Estimated by a model fitted to DFT

Q: What does ML-estimated r²SCAN+rVV10 give for a ThN(100)/Cu2GeTe3(101) junction?
A: The work of separation is 1.73 J/m².

Q: What does ML-estimated r²SCAN+rVV10 give for a LaH2(111)/Nb5Se4(110) junction?
A: The work of separation is 1.33 J/m².

Q: What does ML-estimated r²SCAN+rVV10 give for a SmRh(110)/Ru2B3(10-12) junction?
A: The work of separation is 3.67 J/m².

Q: What does ML-estimated r²SCAN+rVV10 give for a Ta2GaC(0001)/GaAs(111)A junction (remark: this method failed a lab check: work of separation)?
A: The work of separation is 2.82 J/m².